# Values estimated by a neural network for real and hypothetical materials (not first-principles results)

Calculations on HgRuO$_{3}$ (C222$_{1}$, no. 20) with ML-r2SCAN meta-GGA yield a predicted energy gap of 0.1 eV.
With ML-r2SCAN meta-GGA, we obtain for PuSmCN (P6$_{3}$/mmc, no. 194) (remark: 4f levels left out) a predicted energy gap of 0.0 eV.
Calculations on P on S's site in BaMn3AgBiS6 (P-1) with ML-r2SCAN+rVV10 with HSE06 band edges (remark: further charges may be stable) yield an acceptor ionization energy (0/−1) of 0.4 eV.
Calculations on the junction between In$_{0.0625}$Al$_{0.8125}$Ga$_{0.125}$As$_{0.9375}$Sb$_{0.0625}$ and In$_{0.75}$Ga$_{0.25}$P, pseudomorphic on Al$_{0.9375}$Ga$_{0.0625}$As(001) with ML-HSE06 + SOC (remark: this method failed a lab check) yield a CBO (In$_{0.75}$Ga$_{0.25}$P relative to In$_{0.0625}$Al$_{0.8125}$Ga$_{0.125}$As$_{0.9375}$Sb$_{0.0625}$) of -0.3 eV.